hexagonal RbAg3Cd2 intermetallic in P6/mmm, no. 191, (10-11) face
functional: ML-DFT-r2SCAN
surface formation energy: 0.56 J/m2

MnPd3Si4 in P4/mmm, (110) surface
functional: ML-DFT-r2SCAN
surface formation energy: 0.91 J/m2

amorphous Y-Mg-Ga-O-N (cation ratio Y:Mg:Ga = 69:23:8, N/(N+O) = 0.5)
functional: ML-DFT-r2SCAN
remark: a learned potential made the glass
low-frequency dielectric constant: 19.4

orthorhombic lutetium thallium fluoride (Lu2TlF) in Pmmn, no. 59
functional: ML-r2SCAN+rVV10
E_form: -1.66 eV atom⁻¹

trigonal Ge3Si2O25Nb6 in P-31c, no. 163
functional: ML-DFT-r2SCAN
modulus of elasticity in shear: 73 GPa

rhombohedral cesium rubidium thallium hydride (CsRb2TlH4) in R-3m, no. 166, (10-14) face
functional: ML-r2SCAN+rVV10
surface formation energy: 0.25 J/m2

Pd2CdIn2 in P-3m1, (01-11) surface
functional: ML-DFT-r2SCAN
vacuum work function: 4.21 eV

Na3Li3As2 in P-3m1
functional: ML-DFT-r2SCAN
isotope-pure κph at T = 300 K, averaged over directions (BTE, r2SCAN): 1.71 W/(m·K)

monoclinic zinc neptunium cobalt oxide (ZnNpCo4O7) in Cc, no. 9
functional: ML-r2SCAN+U
E_form: -1.82 eV atom⁻¹

orthorhombic ordered Cs1.5K0.5AgSb in Pmma, no. 51
functional: ML-r2SCAN+rVV10
CBM effective mass: 0.42 mₑ

Al0.25Ga0.75As0.0625Sb0.9375/AlAs0.625Sb0.375 on AlP(001)
functional: ML-HSE06+SOC
remark: this method failed a lab check
VBO (first layer relative to the second layer): 0.92 eV

SrIr2Sn3 in Cmcm
functional: ML-DFT-r2SCAN
incompressibility: 102 GPa